Machine-learning estimates, not calculations

| formula | method | remark | work of separation [J/m^2] |
|---|---|---|---|
| tetragonal Ni3P (110) grown on half-Heusler LiAlGe (110) | ML-predicted r2SCAN+rVV10 | this method failed a lab check: work of separation | 2 |
| cubic LaMg (100) grown on anti-ThCr2Si2-type La2BiO2 (103) | ML-predicted r2SCAN+rVV10 | - | 1.5 |